The (001) surface of CuV2O4 (P4122) was studied in an ML model of the study of adsorption in HSE06 (starting from r²SCAN's structures), where its HSE06 adsorption energy of OH equals -0.23 eV. Within ML-RPBE, the Pb1 S4 Tm2(111) surface (#227) is found to have a C adsorption energy (RPBE) of 4.41 eV. Within ML-RPBE, the Ca4 Ga1 Zn3(0001) surface (#166) is found to have a H adsorption energy (RPBE) of -0.30 eV. Within ML-RPBE, the Ga3 Mo5(001) surface (#140) is found to have a Cl adsorption energy (RPBE) of -1.65 eV. Within ML-r2SCAN, the B1 Ba2 Pr1 Ru2 Se2(001) surface (#129) is found to have an E_ads(H) from r2SCAN of 0.06 eV. the Ba1 Co4 Ge3 Hf1(100) surface (#38) was studied in ML-RPBE, where its energy of adsorption of OH (GGA-RPBE) equals -1.31 eV. the Al2 Hf1 N3(110) surface (#36) was studied in ML-r2SCAN, where its E_ads(C) from r2SCAN equals 2.62 eV. Within ML-r2SCAN, the Ge1 Si1 Te3(01-15) surface (#160) is found to have an E_ads(N) from r2SCAN of 0.56 eV. the B1 N2 Ti1(010) surface (#38) was studied in ML-BEEF-vdW, on RPBE's structures, where its H adsorption energy (BEEF-vdW) equals -0.06 eV. the B4 Mn1 Ta2(010) surface (#71) was studied in an ML model of the study of adsorption in HSE06+D4 (starting from r²SCAN+rVV10's structures), where its energy change on sulfur adsorption using the HSE06 hybrid functional with Grimme's D4 dispersion equals -2.69 eV. The (110) surface of Zn3PbO (Pm-3m) was studied in an ML model of the study of adsorption in HSE06 (starting from r²SCAN+rVV10's structures), where its S adsorption energy (HSE06) equals -0.56 eV. Within ML-r2SCAN, the (011) surface of CrMnSi4 (C222) is found to have an E_ads(O) from r2SCAN of -1.12 eV. Within ML-r2SCAN, the Co2 Ni1 Ta1(0001) surface (#166) is found to have an E_ads(H) from r2SCAN of -0.87 eV. the C3 Ca1 Hf8 N7 Sc1(113) surface (#10) was studied in ML-RPBE, where its N adsorption energy (RPBE) equals 0.13 eV. The (01-18) surface of Ti8CN4 (R-3m) was studied in an ML model of the study of adsorption in HSE06 (starting from r²SCAN+rVV10's structures), where its HSE06 adsorption energy of CO equals -3.88 eV. The (100) surface of HfTiFeIr (F-43m) was studied in ML-RPBE, where its H adsorption energy (RPBE) equals -0.71 eV. The (011) surface of CuAu8Sn2 (Immm) was studied in ML-RPBE, where its H adsorption energy (RPBE) equals 0.23 eV. Within ML-r2SCAN, the Co4 Nb4 Si7(101) surface (#139) is found to have an E_ads(H) from r2SCAN of -0.91 eV. the Ca5 Ta5 Zr1(001) surface (#12) was studied in ML-r2SCAN, where its E_ads(F) from r2SCAN equals -3.07 eV. the Mg1 Ni1 Te2(112) surface (#115) was studied in an ML model of the study of adsorption in HSE06 (starting from r²SCAN+rVV10's structures), where its HSE06 adsorption energy of CO equals -1.20 eV. The (010) surface of KZr3Mo10S26 (Pm) was studied in ML-RPBE, where its H adsorption energy (RPBE) equals 0.12 eV. Within an ML model of the study of adsorption in HSE06+D4 (starting from r²SCAN's structures), the (112) surface of SmMoMnGe2 (P4/nmm) is found to have an energy change on fluorine adsorption using the HSE06 hybrid functional with Grimme's D4 dispersion of -2.01 eV. Within ML-RPBE, the (010) surface of MoB (molybdenum monoboride) (#63) is found to have an O adsorption energy (RPBE) of -0.48 eV. Within ML-r2SCAN, the Ba1 Fe1 O8 P2(20-3) surface (#12) is found to have a ΔE_ads(H2O) at the r²SCAN level of -1.02 eV. Within an ML model of the study of adsorption in HSE06 (starting from r²SCAN's structures), the C1 Ni2(010) surface (#65) is found to have a HSE06 adsorption energy of OH of 0.01 eV. the Mg1 Y1 Zn2(0001) surface (#194) was studied in ML-r2SCAN, where its ΔE_ads(COOH) at the r²SCAN level equals -2.49 eV. The (100) surface of Ru4Pt3 (Pnma) was studied in ML-r2SCAN, where its E_ads(F) from r2SCAN equals 0.24 eV. Within an ML model of the study of adsorption in HSE06+D4 (starting from r²SCAN's structures), the (001) surface of CuTl2Se4 (I-42m) is found to have an energy change on chlorine adsorption using the HSE06 hybrid functional with Grimme's D4 dispersion of 0.34 eV. Within ML-r2SCAN, the As1 O8 Pr2 V1(100) surface (#119) is found to have an E_ads(H) from r2SCAN of -0.08 eV. the Ge6 Ni6 Sc1(0001) surface (#191) was studied in ML-RPBE, where its H adsorption energy (RPBE) equals -0.26 eV. the ordered Mg0.5Zn0.5GeAs2(100) surface (#82) was studied in ML-RPBE, where its H adsorption energy (RPBE) equals 0.20 eV. Within ML-RPBE, the (100) surface of Zr8Al5HO23 (P-1) is found to have a H adsorption energy (RPBE) of 0.82 eV.